Approximate values from a learned model

With ML-r²SCAN, we obtain for PdPtNb2 [P4/mmm, tetragonal] an interband contribution to ε2 at 3 eV of 14.5. Calculations on La15GeB12Br18 [P6mm, hexagonal] with ML-r2SCAN+rVV10 yield an interband contribution to ε2 at 3 eV of 3.97. Calculations on VZr3O [Cmcm, orthorhombic] with ML-r²SCAN yield an interband contribution to ε2 at 3 eV of 15.0. With ML-r²SCAN, we obtain for AuNi2Ta2 [P3m1, trigonal] an interband contribution to ε2 at 3 eV of 20.9. With ML-r²SCAN, we obtain for Al2ZnNiNb [I-4m2, tetragonal] an interband contribution to ε2 at 3 eV of 14.6. Calculations on Sr3Ge6Mo3Ru [Pnc2] with ML-r²SCAN yield an interband contribution to ε2 at 3 eV of 14.0. With ML-r²SCAN, we obtain for Pt2In3Al2La3Ba [P4/mmm, tetragonal] an interband contribution to ε2 at 3 eV of 10.3. Calculations on In12Se3S6NO2 [P2/m, monoclinic] with ML-r²SCAN yield an interband contribution to ε2 at 3 eV of 6.74. Calculations on Ru6Nb7B8 [Pm, monoclinic] with ML-r²SCAN yield an interband contribution to ε2 at 3 eV of 23.4. With ML-r²SCAN, we obtain for Hf2Sc3TaN6 [C2/m] an interband contribution to ε2 at 3 eV of 1.62. With ML-r²SCAN, we obtain for SSrNi4 [F-43m, cubic] an interband contribution to ε2 at 3 eV of 10.4. With ML-r²SCAN, we obtain for PtCu4Er [F-43m, cubic] an interband contribution to ε2 at 3 eV of 12.5. With ML-r²SCAN, we obtain for Li5Mg2Nb5Ag6Sn2 [P-6m2] an interband contribution to ε2 at 3 eV of 11.9. Calculations on Ir5Cu2GaCa6 [R-3m, rhombohedral] with ML-r²SCAN yield an interband contribution to ε2 at 3 eV of 10.6. With ML-r²SCAN, we obtain for AuNi2Fe2Al3Mg [P21/m, monoclinic] an interband contribution to ε2 at 3 eV of 12.9. With ML-r²SCAN, we obtain for Ag29GdCa6Sr3 [Cm, monoclinic] an interband contribution to ε2 at 3 eV of 3.31. Calculations on Pt2NiMg7YLa2 [I-4m2, tetragonal] with ML-r²SCAN yield an interband contribution to ε2 at 3 eV of 8.5. Calculations on Au7Al [C2/m] with ML-r²SCAN yield an interband contribution to ε2 at 3 eV of 8.6. Calculations on Au4Ba3Ge4 [C2/m, monoclinic] with ML-r²SCAN yield an interband contribution to ε2 at 3 eV of 7.9. Calculations on Pt2RhDyLi2 [P-3m1, trigonal] with ML-r²SCAN yield an interband contribution to ε2 at 3 eV of 11.9. With ML-r²SCAN, we obtain for La6RuCu5 [Cmmm] an interband contribution to ε2 at 3 eV of 10.7. Calculations on ZnRhCaSi2 [I-4m2, tetragonal] with ML-r²SCAN yield an interband contribution to ε2 at 3 eV of 11.9. With ML-r²SCAN, we obtain for Mg2Zr6N [Fm-3m] an interband contribution to ε2 at 3 eV of 13.2. Calculations on ZnPtBa [C2/m, monoclinic] with ML-r²SCAN yield an interband contribution to ε2 at 3 eV of 9.7.